# Neural-network predictions for known or invented materials (not simulated directly)

hexagonal rubidium copper antimonide (Rb5CuSb2) [No. 194] was studied in ML-r²SCAN+rVV10, where its static dielectric constant equals 11.
Within ML-r²SCAN, orthorhombic sodium tantalum oxide (Na3TaO4) [No. 36] is found to have a static dielectric constant of 6.5.
Within ML-HSE, triclinic lithium molybdenum sulfide (Li4Mo3S5) [No. 2] is found to have a static dielectric constant of 14.
Within ML-r²SCAN and r²SCAN+rVV10, orthorhombic Hg2Ga2Se3S10 [No. 36] is found to have a static dielectric constant of 13.
triclinic Na2Li2CaSi2NiO8 [No. 2] was studied in ML-PBEsol+U, where its static dielectric constant equals 8.
Within ML-HSE, orthorhombic aluminum vanadium oxide (AlVO4) [No. 63] is found to have a static dielectric constant of 9.
monoclinic calcium neptunium vanadium oxide (CaNpVO6) [No. 14] was studied in ML-r²SCAN+U and HSE06, where its static dielectric constant equals 12.
monoclinic calcium vanadium rhodium oxide (Ca2VRhO6) [No. 14] was studied in ML-r²SCAN+U, with HSE06's ε∞, where its static dielectric constant equals 58.
Within ML-r²SCANh, tetragonal strontium magnesium zinc oxide (Sr9MgZn4O14) [No. 121] is found to have a static dielectric constant of 15.
triclinic HgIn3Cd3Ge3Sb9As4 [No. 2] was studied in ML-HSEsol, where its static dielectric constant equals 20.
CeCuS2 [P21/c] was studied in ML-r²SCANh, where its static dielectric constant equals 19.
Within ML-r²SCAN, monoclinic Bi3Te4Cl [No. 12] is found to have a static dielectric constant of 52.
Within ML-r²SCAN and r²SCAN+rVV10, orthorhombic potassium gallium bismuth sulfide (KGa4BiS8) [No. 19] is found to have a static dielectric constant of 14.
Ba5Sn2O9 [C2/m] was studied in ML-r²SCAN, where its static dielectric constant equals 21.
rhombohedral strontium chloride (SrCl2) [No. 166] was studied in ML-r²SCAN+U+rVV10 and HSE06, where its static dielectric constant equals 5.7.
FeH2P3O10 [Fmm2] was studied in ML-r²SCAN+U and HSE06, where its static dielectric constant equals 6.2.